## amorphous 68.8ZrO2–25.4HfO2–5.8Nb2O5 (mol%)
ML-r²SCAN+rVV10 results
remark: a learned potential made the glass
density ρ: 6.39 g/cc

## amorphous S21Te55Ge24
ML-r²SCAN+rVV10 results
remark: a learned potential made the glass
density ρ: 4.78 g/cc

## amorphous Hf69Al26Sc5 oxynitride with 6% N
ML-r²SCAN+rVV10 results
remark: a learned potential made the glass
density ρ: 8.05 g/cc

## Ta68Zr24Cu8 metallic glass
ML-r²SCAN results
remark: a learned potential made the glass
density ρ: 13.10 g/cc